Surrogate-model predictions

## NiSb(10-11)/Zr<sub>3</sub>Te(101) interface
ML-r2SCAN+rVV10 results
work of separation: 3.02 J/m²

## Tb(10-11)/AlInN<sub>2</sub>(010) [wurtzite (10-10)] interface
ML-r2SCAN+rVV10 results
remark: this method failed a lab check: work of separation
work of separation: 3.15 J/m²

## HgCdTe<sub>2</sub>(001) [zincblende (100)]/RuSi(100) interface
ML-r2SCAN+rVV10 results
work of separation: 1.22 J/m²

## Na<sub>2</sub>Te(110)/AlInAs<sub>2</sub>(100) [zincblende (110)] interface
ML-r2SCAN+rVV10 results
work of separation: 0.54 J/m²

## MgSe(100)/BaTe<sub>3</sub>(001) interface
ML-r2SCAN+rVV10 results
work of separation: 0.28 J/m²

## ZrMo<sub>2</sub>O<sub>8</sub>(11-1)/RbErO<sub>2</sub>(0001) interface
ML-r2SCAN+rVV10 results
work of separation: 0.57 J/m²

## CoSi<sub>2</sub>(111)/NaCl(100) interface
ML-r2SCAN+rVV10 results
remark: this method failed a lab check: work of separation
work of separation: 0.35 J/m²

## Pnma PdGe(101) on I41/a SrAu2O4(112)
ML-r2SCAN+rVV10 results
remark: this method failed a lab check: work of separation
work of separation: 2.72 J/m²

## Fm-3m HfN(100) on P-3m1 Ag2F(10-10)
ML-r2SCAN+rVV10 results
work of separation: 2.63 J/m²

## Ni(111) on N-ended MoN(11−20) (δ-MoN structure)
ML-r2SCAN+rVV10 results
remark: this method has passed no lab check, and failed one on pairs that react
work of separation: 2.43 J/m²

## Pd<sub>3</sub>Te<sub>2</sub>(010)/RuS<sub>2</sub>(100) interface
ML-r2SCAN+rVV10 results
remark: this method failed a lab check: work of separation
work of separation: 1.6 J/m²

## Ni(111)/VNi<sub>3</sub>(101) interface
ML-r2SCAN+rVV10 results
work of separation: 5.03 J/m²

## Ca<sub>3</sub>WO<sub>6</sub>(010)/LaScO<sub>3</sub>(001) interface
ML-r2SCAN+rVV10 results
work of separation: 2.62 J/m²

## AgGaS<sub>2</sub>(110)/Cu<sub>2</sub>HgGeS<sub>4</sub>(110) interface
ML-r2SCAN+rVV10 results
work of separation: 0.87 J/m²

## HfO<sub>2</sub>(111) (baddeleyite structure)/Zr(0001) interface
ML-r2SCAN+rVV10 results
remark: this method failed a lab check: a work of adhesion's change between two substrates
work of separation: 2.12 J/m²

## LaCuO<sub>3</sub>(01-12)/KF(100) interface
ML-r2SCAN+rVV10 results
remark: this method failed a lab check: work of separation
work of separation: 1.04 J/m²